Surrogate-model predictions

When tetragonal Ta₂Se(001)/cubic TaN(100) is calculated with surrogate r2SCAN+rVV10, the work of separation is 1 J m-2.

We ran surrogate r2SCAN+rVV10 on pyrite-type PdSb₂(100)/cubic NbN(100) and found that its work of separation is 1.47 J m-2.

When D0a Cu₃Al(100)/orthorhombic TlAgTe(001) is calculated with surrogate r2SCAN+rVV10 (remark: this method failed a lab check: work of separation), the work of separation is 1.22 J m-2.

When P63mc CdS(0001)B on R-3m KLaTe2(0001) is calculated with surrogate r2SCAN+rVV10, the work of separation is 0.68 J m-2.

We ran surrogate r2SCAN+rVV10 on cubic TmAu(110)/fcc Cu(100) and found that its work of separation is 2.87 J m-2.

We ran surrogate r2SCAN+rVV10 on trigonal MgCl₂(0001)/rhombohedral YI₃(0001) and found that its work of separation is 0.16 J m-2.

When cubic Ge(110)/cubic SrN₂O₆(110) is calculated with surrogate r2SCAN+rVV10, the work of separation is 0.35 J m-2.

When I-4 Zr3Te(100) on Im-3m W(110) is calculated with surrogate r2SCAN+rVV10, the work of separation is 3.47 J m-2.

When orthorhombic Sc₂Te₃(001)/rhombohedral KYS₂(0001) is calculated with surrogate r2SCAN+rVV10, the work of separation is 0.25 J m-2.

When the Hf(0001)/NbC(001) (rock salt type) interface is calculated with surrogate r2SCAN+rVV10 (remark: this method has passed no lab check, and failed one on pairs that react), the work of separation is 3.61 J m-2.

We ran surrogate r2SCAN+rVV10 on hexagonal Zr₅Al₃C(0001)/face-centered cubic Pd(110) and found that its work of separation is 4.9 J m-2.

When monoclinic Pt₅Se₄(001)/monoclinic GdNbO₄(110) is calculated with surrogate r2SCAN+rVV10 (remark: this method failed a lab check: work of separation), the work of separation is 0.66 J m-2.